Estimates, from a fitted model

Columns: ML-estimated band gap [electron-volts]; ML-estimated bulk modulus [gigapascals]; ML-estimated Young's modulus E [GPa]; ML-estimated atomic volume [Å^3]
YbCd0.8Mg1.2Bi2: 0.06 39.8 52 29
Ga24VO41: 4.61 181 204 10.8
DyCa3P3O12: 7.29 103 122 12.4
PbRb2F6: 5.24 20.1 24.4 17.5
RbIn(BrO3)4: 4.76 20.7 31.1 16.7
Cd0.4Hg0.6Br2: 3.40 16.1 19.0 32
Cs2SnCl0.42Br5.58: 2.98 11.0 14.8 35
Al0.9Er0.1P: 2.15 82 102 21
HfAl2Na2S6: 3.11 29.6 41.8 23
In3Nb2Na3Rb6Cl28: 3.25 14.1 17.8 29
TmCr0.3Al0.7O3: 3.99 200 273 10.6
Rb4Ru2OF10: 1.78 27.5 33.0 17.0
Sn0.73Al0.27O2: 4.20 219 283 11.0
Ba0.92In0.08CeCuS3: 1.83 54 73 24
SrTi0.54Zr0.46O3: 3.39 155 245 12.8
Sn0.15Te0.06Pb0.85Se0.94: 0.09 51 65 29
FeY2S4: 1.58 74 76 23
Mn2Bi2O7: 1.15 127 174 11.9
Lu0.29Dy0.71VO4 (I41/amd): 3.64 134 138 13.3
Lu0.01Y0.99O1.4H0.2: 5.00 136 180 13.7
Ca3V2Se3.96S0.04O16: 3.00 51 67 13.8
GeSeO3: 4.43 37.8 62 14.5
Zr0.75Ti0.25W2O8: 3.82 85 89 17.2
Ba3Al5Si3H9: 1.50 39.4 67 16.6
In2Se2.3Te0.7: 1.48 24.2 31.9 31
WPr3I3O6: 2.67 63 79 20
Ba0.3Sr1.7SiTe2S2: 2.24 35.9 43.7 29
RbSi0.4H0.6: 2.12 12.4 16.9 30
Ge0.28Pb0.72Se: 0.34 47.3 56 28
BeGeP2: 1.83 93 159 17.4
TiS3O11: 3.57 27.8 57 12.7
Cr1.97Ni0.03AgBiO8: 1.62 95 85 12.9